# Approximate values from a learned model for materials that may not exist (not calculations)

Calculations on HgCaTe$_{2}$ (P$\bar{4}$m2) with ML-DFT-PBEsol yield a compression modulus of 33.5 GPa.

With ML-DFT-r2SCAN, we obtain for Sc$_{5}$B$_{8}$Sb$_{9}$Os$_{3}$W$_{2}$ (P$\bar{1}$) a compression modulus of 126 GPa.

With ML-r²SCAN+rVV10, we obtain for TlCoO$_{2}$(OH)$_{2}$ (Cm) a compression modulus of 107 GPa.

With ML-DFT-r2SCAN, we obtain for GeSc$_{4}$O$_{8}$ (F$\bar{4}$3m) a compression modulus of 158 GPa.

With ML-r²SCAN+rVV10, we obtain for ordered AlSb$_{0.5}$As$_{0.5}$ (P$\bar{4}$m2) a compression modulus of 66 GPa.

With ML-r²SCAN+U, we obtain for ZrV$_{2}$O$_{5}$ (Pmc2$_{1}$) a compression modulus of 197 GPa.

Calculations on Sr5(BO3)3Cl (C2221) with ML-DFT-r2SCAN yield a compression modulus of 77 GPa.

With ML-DFT-r2SCAN, we obtain for La5Mg6Ti2Al3In4 (C2/m) a compression modulus of 54 GPa.

Calculations on LaCdGaTiO6 (Pc) with ML-DFT-r2SCAN yield a compression modulus of 186 GPa.

Calculations on KInH$_{4}$ (Pnma) with ML-DFT-r2SCAN yield a compression modulus of 11.3 GPa.

With ML-DFT-r2SCAN, we obtain for CuZnRhF$_{6}$ (P4$_{2}$nm) a compression modulus of 107 GPa.

Calculations on ordered PtGe$_{0.5}$Si$_{0.5}$ (P2$_{1}$/m) with ML-DFT-r2SCAN yield a compression modulus of 172 GPa.

With ML-DFT-r2SCAN, we obtain for Sc2Zn (P63/mmc) a compression modulus of 71 GPa.

With ML-r²SCAN+rVV10, we obtain for AlInB$_{2}$Sb$_{2}$As$_{2}$ (C2/c) a compression modulus of 78 GPa.

Calculations on Mg6RuZn12 (R-3) with ML-DFT-r2SCAN yield a compression modulus of 73 GPa.

With ML-r²SCAN+rVV10, we obtain for In$_{4}$GeSe$_{4}$ (Pa$\bar{3}$) a compression modulus of 32.8 GPa.